Machine-learning estimates, not calculations

Hf0.5Zr0.5O2 in hafnia's polar orthorhombic form, with Hf and Zr in alternate (001) planes, La at a Hf site next to Re at a Hf site
functional: estimated HSE06
binding energy (positive if they attract) (La_Hf(-1) + Re_Hf(-2) → La_Hf–Re_Hf(-3)): 0 eV